Surrogate-model predictions

[ML-predicted r2SCAN] polar orthorhombic HfO2, +1 state of interstitial Ni: energy barrier for diffusion (excluding formation) = 1.65 eV
[estimated r2SCAN] SiC in P63mc, interstitial titanium diffusion, 4H, charge +4: activation energy for migration = 2.33 eV